Compound, Space group, Theory, Result
YSc2Sn (010) surface, No. 63, an ML model of the study of adsorption in HSE06 (starting from r2SCAN's structures), F adsorption energy (HSE06) -2.44 eV
Zn2Pd2Ag (001) surface, No. 71, an ML model of the study of adsorption in HSE06+D4 (starting from r2SCAN's structures), ΔE_ads(CO) at the HSE06-D4 level -0.74 eV